Properties predicted by machine learning for materials that may not exist

With ML-r2SCAN+rVV10, we obtain for Cs2RuI6 in I4/mmm a ΔEf of -0.9 eV atom⁻¹.
Calculations on La3Er3Nb4S2 in Immm with ML-r2SCAN+rVV10 yield a ΔEf of -0.7 eV atom⁻¹.
With ML-r2SCAN+rVV10, we obtain for C2H12N6O8W2Zn in I-42d a ΔEf of -1.0 eV atom⁻¹.
Calculations on BaEuZnS3 in Cmcm with ML-r2SCAN+rVV10 yield a ΔEf of -2.0 eV atom⁻¹.